Estimates, from a fitted model

Columns: ML-estimated low-frequency dielectric constant; ML-estimated band-gap energy [electron-volts]; ML-estimated Debye characteristic temperature [kelvin]; ML-estimated volume per atom [Å³]
Na2YMnO6, 14, 1.53, 440, 12.66
CsEu3PdF12, 7.7, 3.46, 251, 15.49
Pr2NiPtO6, 16, 1.85, 374, 12.18
PbTi0.46Sn0.54O3, 799, 3.21, 311, 13.15
LiMn2BO6, 13, 1.65, 586, 9.45
CeTiSbO6, 24, 2.49, 454, 13.07
SrSc2O4, 17, 5.49, 582, 12.64
BiZn2O4, 17, 2.00, 336, 12.86
Ni1.86Mg0.14GeO4, 9, 3.81, 577, 9.99
NaYb3Ti3Nb4O21, 32, 3.62, 489, 11.84
Ba4MoN4O, 20, 1.72, 230, 20.7
Ba2Ta0.1Nb0.9InLa0.036O6.05, 30, 3.66, 445, 14.30
CdI, 15, 2.48, 123, 33.8
SeCl2, 5.2, 2.72, 137, 28.8
In3Ag3Ge2Se8, 12, 1.47, 179, 25.9
Ca0.69Sr0.31MnO3, 36, 1.47, 604, 10.66
DyFeS3, 20, 0.80, 303, 19.12
Cs2LiF3, 9, 9.73, 206, 20.8
Mg2O3, 7.3, 5.94, 815, 9.57
KNd6Co4Pd3O20, 16, 1.21, 404, 12.02
Sr2PrTaO6, 29, 4.38, 394, 14.75
Sr5Ta1.44Nb2.56O15, 37, 4.04, 418, 13.36
LaGdO3, 28, 5.60, 384, 15.52
DyLuO3, 19, 5.75, 395, 13.73
cubic Y1.94Sc0.06O3 (Ia-3), 12, 5.68, 492, 14.83
CaCoSi4O10, 7.2, 4.42, 521, 12.62
Sr2ScNbSe6, 30, 0.77, 231, 25.1
AgH, 17, 2.02, 233, 11.25
GaO6TaTi, 36, 3.48, 573, 10.78
Na6Si2O7, 6.8, 5.43, 508, 12.79
Pb0.93Ba0.07TiO3, 140, 3.63, 316, 12.89
Ba3AlN3, 24, 1.28, 241, 21.7